Estimates for ideal, clean interfaces

the MoB (001)/TiB (001) interface was studied in surrogate r2SCAN+rVV10, where its ideal work of separation equals 5.6 J/m2.
Within surrogate r2SCAN+rVV10, P63/mmc Nb2GaC(0001) on P6/mmm SrPd5(11-21) is found to have an ideal work of separation of 4.5 J/m2.
Within surrogate r2SCAN+rVV10, the Ni₂In₃ (0001)/WS₂ (0001) interface (remark: this method failed a lab check: work of separation) is found to have an ideal work of separation of 0.5 J/m2.
the HfN (100)/ScNbO₄ (010) interface was studied in surrogate r2SCAN+rVV10 (remark: this method failed a lab check: work of separation), where its ideal work of separation equals 1.8 J/m2.
the cubic CdS (110)/LiZnN (110) interface was studied in surrogate r2SCAN+rVV10, where its ideal work of separation equals 0.9 J/m2.
the Ir₂P (100)/Er₂O₂Se (011̄1) interface was studied in surrogate r2SCAN+rVV10 (remark: this method failed a lab check: work of separation), where its ideal work of separation equals 1.8 J/m2.
the Ir (111)/SrGa₄ (101) interface was studied in surrogate r2SCAN+rVV10, where its ideal work of separation equals 3.7 J/m2.
the AuSn₄ (010)/V₃Ge (100) interface was studied in surrogate r2SCAN+rVV10, where its ideal work of separation equals 2.5 J/m2.
Within surrogate r2SCAN+rVV10, the Ti₂O (011̄1)/Mg (101̄1) interface is found to have an ideal work of separation of 1.9 J/m2.
Within surrogate r2SCAN+rVV10, the V₃S (110)/HfN (100) interface is found to have an ideal work of separation of 3.7 J/m2.
Within surrogate r2SCAN+rVV10, the Au (110)/MgTe₂ (100) interface (remark: this method failed a lab check: work of separation) is found to have an ideal work of separation of 1 J/m2.
Pnma PtGe(011) on Cmcm CsCuO(110) was studied in surrogate r2SCAN+rVV10 (remark: this method failed a lab check: work of separation), where its ideal work of separation equals 0.6 J/m2.